Estimates from a network trained on simulations for real and hypothetical materials:

crystal; symmetry; functional; shear modulus [GPa]
Sc₂BCO₆; P-31m; ML-r²SCAN; 75
Y₄CdTeS₂; P2/m; ML-r²SCAN; 37.9
Zr₆AlP₂; P-62m; ML-r²SCAN; 74
ScSnPdRh₃; Pbam; ML-r²SCAN; 73
In₁₅B₄As₉Se₉S₆; P222₁; ML-r²SCAN; 20.0
PtZnIn; F-43m; ML-r²SCAN; 20.5
Hf₄NO; P2₁/c; ML-PBEsol; 115
NdIrTe3; I4mm; ML-r²SCAN; 30.8
cerium dioxide; Pa-3; ML-r²SCAN; 73
GeSb₂TeOsSe; Pca2₁; ML-r²SCAN; 66
AlBiO₂Se; P3m1; ML-r²SCAN; 50
TaNiRuRh; Pmmm; ML-r²SCAN; 140
CaRuNiAs₂; I-4m2; ML-r²SCAN; 34.9
C₅H₉NO₅Rh; P-1; ML-r²SCAN+rVV10; 10.2
CsCaBi6; Fm-3m; ML-r²SCAN+rVV10; 13.7
Ca4Cu3NiO10; Fmm2; ML-r²SCAN+U; 55